Compound & Space group & Theory & Result \\
\hline
N3 V1 Zr2 & P-3m1 & ML-r2SCAN, quasi-harmonic to first order & mean linear thermal expansion coefficient at 300 K from r2SCAN 6.8 ×10⁻⁶ K⁻¹ \\
C4 Fe1 Ta3 & Pm-3m & ML-r2SCAN & orientation-averaged linear expansion coefficient α(300 K) 6.2 ×10⁻⁶ K⁻¹ \\
Cu1 Ga2 Si2 & P-4m2 & ML-r2SCAN, quasi-harmonic to first order & mean linear thermal expansion coefficient at 300 K from r2SCAN 11.6 ×10⁻⁶ K⁻¹ \\
Al2 B1 & C2/m & ML-r2SCAN, quasi-harmonic to first order & mean linear thermal expansion coefficient at 300 K from r2SCAN 11.9 ×10⁻⁶ K⁻¹ \\
Y5Sn3 & Pnma & ML-r2SCAN, quasi-harmonic to first order & mean linear thermal expansion coefficient at 300 K from r2SCAN 10.9 ×10⁻⁶ K⁻¹ \\
NiBeSn & F-43m & ML-r2SCAN, quasi-harmonic to first order & mean linear thermal expansion coefficient at 300 K from r2SCAN 12.2 ×10⁻⁶ K⁻¹ \\
scandium monoantimonide & Fm-3m & ML-r2SCAN+rVV10 & orientation-averaged linear expansion coefficient α(300 K) 10.6 ×10⁻⁶ K⁻¹ \\
distrontium silicate & Pnma & ML-r2SCAN, quasi-harmonic to first order & mean linear thermal expansion coefficient at 300 K from r2SCAN 7.7 ×10⁻⁶ K⁻¹ \\
Mg1 Se4 Si1 Zn2 & Pmn21 & ML-r2SCAN, quasi-harmonic to first order & mean linear thermal expansion coefficient at 300 K from r2SCAN 8.2 ×10⁻⁶ K⁻¹ \\
Al1 Ga2 Ti2 & Cmc21 & ML-r2SCAN, quasi-harmonic to first order & mean linear thermal expansion coefficient at 300 K from r2SCAN 10.6 ×10⁻⁶ K⁻¹ \\
Mg1 Zn2 & P63/mmc & ML-r2SCAN & orientation-averaged linear expansion coefficient α(300 K) 20.6 ×10⁻⁶ K⁻¹ \\
La1 N3 Ti2 & P-3m1 & ML-r2SCAN, quasi-harmonic to first order & mean linear thermal expansion coefficient at 300 K from r2SCAN 9.4 ×10⁻⁶ K⁻¹ \\
Mn1 Ni2 & Pnma & ML-r2SCAN, quasi-harmonic to first order & mean linear thermal expansion coefficient at 300 K from r2SCAN 12.1 ×10⁻⁶ K⁻¹ \\
C4 Mg1 O1 Si4 & R3m & ML-r2SCAN & orientation-averaged linear expansion coefficient α(300 K) 3.3 ×10⁻⁶ K⁻¹ \\
Hf10 In3 O26 Sc1 & R3 & ML-r2SCAN, quasi-harmonic to first order & mean linear thermal expansion coefficient at 300 K from r2SCAN 6.7 ×10⁻⁶ K⁻¹ \\
diarsenic pentoxide & Pmmn & ML-r2SCAN+rVV10 & orientation-averaged linear expansion coefficient α(300 K) 7.2 ×10⁻⁶ K⁻¹ \\